# Properties predicted by machine learning (not first-principles results)

## TmTl(110) (Pm3̄m)/HfO₂(111) (Fm3̄m) interface
ML-r2SCAN+rVV10 results
remark: this method failed a lab check
work of separation: 1.55 J/m²

## Mg4VZnN3O15 [P21]
ML-r2SCAN+rVV10 results
mean electron mass: 17.0 electron masses

## single-layer SnS₂/NbN(100) interface
ML-r2SCAN+rVV10 results
unrelaxed work of separation: 2.91 J/m²

## BeO(0001)A (P6₃mc)/Ca₃BN₃(110) (P4/mmm)
ML-r2SCAN+rVV10 with HSE06 band edges results
valence offset (film less substrate): -4.31 eV

## Ti₂BiC (101̄0) [P6₃/mmc, hexagonal]
ML-DFT (r2SCAN) results
surface energy: 1.23 J/m²

## MgZnTe₂ [Cm, monoclinic], zinc-on-tellurium antisite (ZnTe)
ML-DD-RSH-CAM results
remark: further charges may be stable
transition level above valence band (+1/0): 1.56 eV

## amorphous Ni51Zr49 oxide
ML-r2SCAN+rVV10 results
remark: a learned potential made the glass
density: 5.64 g/cm³

## FeCoGe2 [P21], (20-1) surface
ML-DFT (r2SCAN) results
work function: 4.68 eV

## Sb₀.₄₆Se₀.₅₄ glass
an ML model of a learned potential results
density: 5.28 g/cm³

## CuSbS [Pnma, orthorhombic], neutral vacancy on the copper sublattice (VCu), Cu-rich
ML-DFT (r2SCAN) results
defect formation energy: 0.14 eV

## CdCu₃Sn₄O₁₂ [Im3̄, cubic]
ML-DFT (r2SCAN) results
bulk modulus: 205 GPa

## Mg₂Si(110) (Fm3̄m)/MoTe₂(0001) (P6₃/mmc) interface
ML-r2SCAN+rVV10 results
remark: this method failed a lab check
work of separation: 0.40 J/m²

## CsCuO(100) (Cmcm)/SrWO₄(001) (I4₁/a)
ML-r2SCAN+rVV10 with HSE06 band edges results
valence offset (film less substrate): 3.65 eV

## PdIr₃ (1 1 1) [Pm3̄m, cubic]
ML-DFT (r2SCAN) results
adsorption energy of N by r2SCAN: -0.48 eV

## Sr₃CoInO₆ [R3̄c, rhombohedral], at 300 K
ML-r2SCAN+U results
isotopically pure lattice thermal conductivity: 7.3 W/(m K)

## stack of two SnPO₃F monolayers
ML-r2SCAN+rVV10 results
remark: this method failed a lab check
work of separation: 0.312 J/m²